Approximate values: calculated results with some random noise added.

In the case of Ga migration by the interstitial mechanism in MoS2 (P63/mmc, bulk 2H, charge +1) (remark: r2SCAN's barrier changed by -0.12 eV from the smaller supercell to the larger, so it may not be converged in the cell's size), the migration barrier (within the (0 0 1) plane) from approximate HSE06 is about 1.18 eV.
The approximate HSE06 prediction for the metastable transition level above valence band (-1/-2) of F on O's site next to F on O's site in alpha-Al2O3 (R-3c) is 6.9 eV.
The value we adopt for the approximate HSE06 segregation energy (from the interior of GaAs) of sulfur substituted for arsenic at the interface of In$_{0.25}$Ga$_{0.75}$As grown on GaAs(001) (1.56×10¹⁴ atoms/cm²) is about -0.2 eV.
Our approximate HSE06 estimate of the binding energy (positive if they attract) (between neutral defects) for a phosphorus–sulfur defect pair (P$_{Ge}$–S$_{Ge}$) in diamond-cubic Ge (Fd-3m, No. 227) is 1.16 eV.
With the approximate r2SCAN functional, the unrelaxed work of separation for Sc3Mo on amorphous ZrO2 (remark: a learned potential made the glass) works out to about 4.28 J/m².
Approximate HSE06 + spin-orbit coupling | In0.8125Al0.1875P/In0.9375Ga0.0625P on In0.8125Al0.1875P(001) | electron barrier from the first layer into the second | about -0.16 eV
The solute-vacancy binding energy (positive if they attract) for migration of the W$_{Ta}$–V$_{Ta}$ pair in bcc Ta, according to approximate r2SCAN, is about 0.00 eV.
For the In$_{0.125}$Ga$_{0.875}$As$_{0.375}$P$_{0.625}$/AlGaP (Al fraction 0.3125) heterojunction, strained to In$_{0.0625}$Al$_{0.9375}$P (110), approximate HSE06 + spin-orbit coupling gives the hole barrier from the first layer into the second as about 0.58 eV.
System: a Mo$_{0.5}$W$_{0.5}$Te$_{2}$/molybdenum disulfide van der Waals heterostructure (remark: this method failed a lab check: barrier for holes); functional: approximate r2SCAN+rVV10 with HSE06 band edges; hole barrier from the lower sheet into the upper: about -1.06 eV.
Within the approximate r2SCAN approximation, the lowest energy found relative to the nearest pair (charge +1, 3.21 Å apart) for a fluorine–gallium defect pair (F$_{O}$–Ga$_{Al}$) in θ-Al$_{2}$O$_{3}$ (C2/m, No. 12) takes the value -0.06 eV.
[approximate r2SCAN] The transition level above valence band (+2/+1) for a magnesium–yttrium defect pair (Mg$_{Al}$–Y$_{Al}$) in sapphire (Al$_{2}$O$_{3}$) is -0.5 eV.
With approximate r2SCAN, the binding energy (positive if they attract) (N_O(+3) + W_Hf(+2) → N_O–W_Hf(+5)) for a nitrogen–tungsten defect pair (N$_{O}$–W$_{Hf}$) in ZrHfO$_{4}$ (Pc, No. 7, ordered mixed crystal) (remark: N_O–W_Hf(+5) may not be converged; a level of N_O–W_Hf may be missing) is about -0.14 eV.
Evaluating the valence offset (film less substrate) for Fd-3m zinc gallate (110) covered by Pnma lanthanum lutetium oxide (100) with approximate r2SCAN+rVV10 with HSE06 band edges gives 0.12 eV.
For Si on Al's site next to a vacancy of Al in zinc-blende AlAs (F-43m) (remark: Si_Al–v_Al can rearrange into a lower defect), the approximate r2SCAN transition level above valence band (-1/-2) is about 1.6 eV.
